Machine-learning estimates for materials that may not exist:

We ran ML-r2SCAN on Ca3 Zn1 in Cmmm (remark: without LO-TO splitting) and found that its maximum zone-center phonon frequency (no LO-TO splitting) is 177 cm-1.
We ran ML-r²SCAN+U+rVV10 on Bi2 Co1 O9 S1 Si1 in P-1 (remark: without LO-TO splitting) and found that its maximum zone-center phonon frequency (no LO-TO splitting) is 1096 cm-1.
When Cs1 Se3 Tm1 Zn1 in Cmcm is calculated with ML-r2SCAN (remark: without LO-TO splitting), the maximum zone-center phonon frequency (no LO-TO splitting) is 231 cm-1.
We ran ML-r2SCAN on Ag3 S4 V1 in C2/c (remark: without LO-TO splitting) and found that its maximum zone-center phonon frequency (no LO-TO splitting) is 444 cm-1.
We ran ML-r2SCAN on Lu6 O12 U1 in C2/c (remark: without LO-TO splitting) and found that its maximum zone-center phonon frequency (no LO-TO splitting) is 723 cm-1.
We ran ML-r2SCAN on O6 Pd1 Y3 in Fddd (remark: without LO-TO splitting) and found that its maximum zone-center phonon frequency (no LO-TO splitting) is 620 cm-1.
We ran ML-r2SCAN on Pt2 Rh1 Y5 in Pbam (remark: without LO-TO splitting) and found that its maximum zone-center phonon frequency (no LO-TO splitting) is 188 cm-1.
We ran ML-r2SCAN on Rh3 Si1 in Pnma (remark: without LO-TO splitting) and found that its maximum zone-center phonon frequency (no LO-TO splitting) is 390 cm-1.
We ran ML-r²SCAN+rVV10 on LiNaNpCl6 in P-31c (remark: without LO-TO splitting) and found that its maximum zone-center phonon frequency (no LO-TO splitting) is 330 cm-1.
When Co1 Hf1 O8 P2 in P-1 is calculated with ML-r²SCAN+U (remark: without LO-TO splitting), the maximum zone-center phonon frequency (no LO-TO splitting) is 1199 cm-1.
We ran ML-r²SCAN+U on Cl6 Co1 Pd1 in Ima2 (remark: without LO-TO splitting) and found that its maximum zone-center phonon frequency (no LO-TO splitting) is 360 cm-1.
When Ba6 Bi3 La2 Pb4 Sb3 Se3 in C2/c is calculated with ML-r²SCAN+rVV10 (remark: without LO-TO splitting), the maximum zone-center phonon frequency (no LO-TO splitting) is 171 cm-1.
When H2 Mg3 Na2 O10 V2 in P21/m is calculated with ML-r²SCAN+U (remark: without LO-TO splitting), the maximum zone-center phonon frequency (no LO-TO splitting) is 3711 cm-1.
We ran ML-r²SCAN+U on Mg3Sc6Al2Si3O21 in Cm (remark: without LO-TO splitting) and found that its maximum zone-center phonon frequency (no LO-TO splitting) is 1000 cm-1.
When B1 Be2 Cu1 Se8 Sn3 Sr1 in Pmn21 is calculated with ML-r2SCAN (remark: without LO-TO splitting), the maximum zone-center phonon frequency (no LO-TO splitting) is 741 cm-1.
When BiGeNbO6 in P2/m is calculated with ML-PBE0 (remark: without LO-TO splitting), the maximum zone-center phonon frequency (no LO-TO splitting) is 818 cm-1.
We ran ML-r²SCAN+U on N5 Nd4 O48 Sb15 in P-1 (remark: without LO-TO splitting) and found that its maximum zone-center phonon frequency (no LO-TO splitting) is 1359 cm-1.
When double perovskite Ca2MnWO6 is calculated with ML-r²SCAN+U (remark: without LO-TO splitting), the maximum zone-center phonon frequency (no LO-TO splitting) is 803 cm-1.
We ran ML-r²SCAN+U on Cu2 Hf3 O8 in C2/m (remark: without LO-TO splitting) and found that its maximum zone-center phonon frequency (no LO-TO splitting) is 712 cm-1.
We ran ML-r²SCAN+U on Zn2MnSb2O8 in P23 (remark: without LO-TO splitting) and found that its maximum zone-center phonon frequency (no LO-TO splitting) is 742 cm-1.
We ran ML-r2SCAN on Cu2 Mn1 Na1 S4 in I-42m (remark: without LO-TO splitting) and found that its maximum zone-center phonon frequency (no LO-TO splitting) is 373 cm-1.
We ran ML-r2SCAN on Fe2 O7 Ti1 Zr1 in P-1 (remark: without LO-TO splitting) and found that its maximum zone-center phonon frequency (no LO-TO splitting) is 768 cm-1.
When B1 Ca3 F9 O3 Zn3 in P63/m is calculated with ML-r²SCAN+U (remark: without LO-TO splitting), the maximum zone-center phonon frequency (no LO-TO splitting) is 1187 cm-1.
We ran ML-r2SCAN on Au1 La1 O4 Ru1 in P21/m (remark: without LO-TO splitting) and found that its maximum zone-center phonon frequency (no LO-TO splitting) is 703 cm-1.
When Mg5 S3 Se5 Sn3 in C2 is calculated with ML-r²SCAN+rVV10 (remark: without LO-TO splitting), the maximum zone-center phonon frequency (no LO-TO splitting) is 318 cm-1.
When Ba9 C48 Ga8 in P-6m2 is calculated with ML-r2SCAN (remark: without LO-TO splitting), the maximum zone-center phonon frequency (no LO-TO splitting) is 1574 cm-1.
When ordered BaTe0.25Se0.75 in R-3m is calculated with ML-r²SCAN+rVV10 (remark: without LO-TO splitting), the maximum zone-center phonon frequency (no LO-TO splitting) is 153 cm-1.
When Dy1 Hg1 Li1 S3 in P-1 is calculated with ML-r²SCAN+rVV10 (remark: without LO-TO splitting), the maximum zone-center phonon frequency (no LO-TO splitting) is 385 cm-1.
When BaSr5O6 in C2/m is calculated with ML-r²SCAN+rVV10 (remark: without LO-TO splitting), the maximum zone-center phonon frequency (no LO-TO splitting) is 427 cm-1.
When C2H6N4NaO4Ta in C2/c is calculated with ML-r²SCAN+rVV10 (remark: without LO-TO splitting), the maximum zone-center phonon frequency (no LO-TO splitting) is 3600 cm-1.
When Ce1 O24 Sr8 Zr7 in P-1 is calculated with ML-r²SCAN+U (remark: without LO-TO splitting), the maximum zone-center phonon frequency (no LO-TO splitting) is 782 cm-1.
When spinel Y2ZnS4 is calculated with ML-r²SCAN+rVV10 (remark: without LO-TO splitting), the maximum zone-center phonon frequency (no LO-TO splitting) is 344 cm-1.